Estimated by a model fitted to DFT

Within ML-predicted HSE06, mobile interstitial Sn in charge state +2 in WS2 in P63/mmc (bulk 2H) is found to have a long-range migration barrier of 1.39 eV.

Mo on interstitial sites [+3] in zinc-blende CdTe was studied in ML-r2SCAN, where its migration barrier equals 1.15 eV.

Br on O moving with a neighbouring V_O [+3] in Al2O3 (θ-phase) was studied in surrogate r2SCAN, where its migration energy equals 2.33 eV.

Within surrogate r2SCAN, Pd_int [+2] in zinc-blende AlAs is found to have an activation energy for migration of 0.73 eV.